Q: What does an ML model of a dielectric-dependent hybrid + SOC give for the LaAl0.75Sc0.25O3/strontium stannate interface on La0.5Y0.5ScO3(001) (remark: this method failed a lab check)?
A: The electron barrier from the first layer into the second is -2.19 eV.

Q: What does ML-r2SCAN meta-GGA give for AlCrSe3 in Pnma (at 300 K)?
A: The isotopically pure lattice thermal conductivity is 12.7 W/(m K).